Values estimated by a neural network for known or invented materials (not simulated directly)

Task: estimate the ML-r2SCAN+rVV10 result for the (100) orthorhombic LaPS surface (space group #62).
Answer: E_surf 0.83 J/m²